Surrogate-model predictions

- Os(0001)/layered boron nitride-structured BN(0001) interface: ML-r2SCAN+rVV10 (remark: this method failed its lab check) interfacial work of separation 0.5 J m⁻²
- TmIn3(100) [Pm-3m] grown on Ba2ZrO4(001) [I4/mmm]: ML-r2SCAN+rVV10 (remark: this method failed a lab check: work of separation) interfacial work of separation 0.8 J m⁻²
- TbHg(110) [Pm-3m] grown on Cu(100) [Fm-3m]: ML-r2SCAN+rVV10 interfacial work of separation 2.7 J m⁻²
- ZrPtGe(100) [Pnma] grown on ScGe2(010) [Cmcm]: ML-r2SCAN+rVV10 interfacial work of separation 4 J m⁻²
- TiSe(10-10) [P6_3/mmc] grown on V3B4(110) [Immm]: ML-r2SCAN+rVV10 interfacial work of separation 2.2 J m⁻²
- B(10-11) [R-3m] grown on SiO2(101) [I-42d]: ML-r2SCAN+rVV10 interfacial work of separation 3.2 J m⁻²
- KLuS2(0001) [R-3m] grown on MoSe2(0001) [P6_3/mmc]: ML-r2SCAN+rVV10 interfacial work of separation 0.3 J m⁻²
- R-3m RbYS2(10-14) on Immm CsO(011): ML-r2SCAN+rVV10 interfacial work of separation 0.2 J m⁻²
- P213 CoSi(100) on Pm-3m HfIr3(110): ML-r2SCAN+rVV10 interfacial work of separation 4.5 J m⁻²
- Zn(10-10) [P6_3/mmc] grown on ThIr5(11-21) [P6/mmm]: ML-r2SCAN+rVV10 interfacial work of separation 3.7 J m⁻²
- Ni3S2(01-12) [R32] grown on TiSi2(021) [Cmcm]: ML-r2SCAN+rVV10 interfacial work of separation 2.7 J m⁻²
- P42/mnm SnO2(110) on Ibam Ba2ZnAs2(010): ML-r2SCAN+rVV10 interfacial work of separation 1.3 J m⁻²
- Cmcm ZrSi(010) on R-3m Bi2Te3(0001): ML-r2SCAN+rVV10 (remark: this method failed a lab check: work of separation) interfacial work of separation 0.6 J m⁻²
- Pnnm FeAs2(010) on Pmn21 Cu2ZnSiS4(110): ML-r2SCAN+rVV10 interfacial work of separation 0.6 J m⁻²
- Hf3Ge(100) [P4_2/n] grown on PtSb(10-10) [P6_3/mmc]: ML-r2SCAN+rVV10 interfacial work of separation 3.1 J m⁻²
- YbPd(110) [Pm-3m] grown on Ta4N5(001) [I4/m]: ML-r2SCAN+rVV10 interfacial work of separation 2 J m⁻²
- Cmce BaSiN2(010) on Pcca BiGaO3(001): ML-r2SCAN+rVV10 interfacial work of separation 0.6 J m⁻²
- CuAl(11-2) [C2/m] grown on V2AlC(10-10) [P6_3/mmc]: ML-r2SCAN+rVV10 interfacial work of separation 2.6 J m⁻²
- Ti4O5(001) [I4/m] grown on PbTe(100) [Fm-3m]: ML-r2SCAN+rVV10 (remark: this method failed a lab check: work of separation) interfacial work of separation 0.8 J m⁻²
- P63/mmc Ti3Al(0001) on Fd-3m MgCu2(111): ML-r2SCAN+rVV10 interfacial work of separation 3.9 J m⁻²
- Ag(111) [Fm-3m] grown on MgCu2(110) [Fd-3m]: ML-r2SCAN+rVV10 interfacial work of separation 2.3 J m⁻²
- Li(110) [Im-3m] grown on BN(110) [F-43m]: ML-r2SCAN+rVV10 (remark: this method failed a lab check: work of separation) interfacial work of separation 1.4 J m⁻²
- ZrIr3(111) [Pm-3m] grown on AuSn4(010) [Ccce]: ML-r2SCAN+rVV10 interfacial work of separation 2.6 J m⁻²
- PbS(100) [Fm-3m] grown on SnF3(100) [Fm-3m]: ML-r2SCAN+rVV10 interfacial work of separation 0.2 J m⁻²